Approximate values: calculated results with some random noise added.

The approximate r2SCAN (1−/2−) thermodynamic transition level above the valence band edge for substitutional Ti on the Al site next to substitutional C on the N site in AlN (remark: at or just beyond a band edge in HSE06) is about 5.18 eV.
For an O vacancy next to substitutional N on the O site in monoclinic HfO2, the (1+/0) thermodynamic transition level above the valence band edge expected from approximate r2SCAN is about 3.28 eV.
Next is the Bi–vacancy pair in Si, where approximate r2SCAN puts the (0/1−) thermodynamic transition level above the valence band edge at 0.10 eV.
Note that the approximate PBE0 (1+/0) thermodynamic transition level above the valence band edge for an O interstitial next to substitutional Sn on the Hf site in m-HfO2 is about 1.13 eV.
